{"compound": "InxGa1−xAs (x = 0.75)–In0.125Al0.75Ga0.125As0.625Sb0.375 heterointerface on InP(001)", "method": "ML-HSE06 + spin-orbit coupling", "remark": "this method failed a lab check", "hole barrier from In0.75Ga0.25As into In0.125Al0.75Ga0.125As0.625Sb0.375 [eV]": 0.0}
{"compound": "rock salt-type TaN(001)/Rh(111) interface", "method": "ML-r2SCAN+rVV10", "remark": "this method failed a lab check", "reversible work per unit area to separate the interface into two free surfaces [J/m^2]": 4.3}
{"compound": "BeZnCd2Te4Se", "space_group": "C2", "method": "ML-r2SCAN", "ε_elec from r2SCAN": 8}
{"compound": "amorphous Al2O3-MgO-ZnO-GeO2 (33.3 mol% Al2O3, 13.3 mol% ZnO and 9.3 mol% GeO2, balance MgO)", "method": "ML-r2SCAN+rVV10", "remark": "a learned potential made the glass", "energy of formation [eV atom⁻¹]": -2.9}
{"compound": "MnNi4Be2Ga", "space_group": "P4/nmm", "method": "ML-r2SCAN", "bulk elastic modulus [GPa]": 177}
{"compound": "Pb4TiO6", "space_group": "Cc", "method": "ML-r2SCAN", "valence-band hole effective mass [m0]": 2.5}
{"compound": "Sc2Al5Si14", "space_group": "P31m", "method": "ML-r2SCAN", "ρ(300 K) [μΩ-cm]": 37}
{"compound": "S5Co", "space_group": "P-62m", "method": "ML-r2SCAN", "ΔEf [eV atom⁻¹]": -0.1}
{"compound": "Ni", "space_group": "P63/mmc", "system": "dilute Al solute", "method": "ML-r2SCAN", "dissolution energy from the elemental solute [eV]": -1.5}
{"compound": "SrWO4(001)/ZnSe(100)", "method": "ML-r2SCAN+rVV10", "remark": "this method failed a lab check", "work per unit area to separate the interface into two free surfaces [J/m^2]": 0.7}
{"compound": "MgAu2S2", "space_group": "I4_1/amd", "method": "ML-r2SCAN+rVV10", "predicted energy band gap [eV]": 1.6}
{"compound": "Ni6CdSb", "space_group": "Fm-3m", "method": "ML-r2SCAN", "unscreened plasma frequency [eV]": 3.0}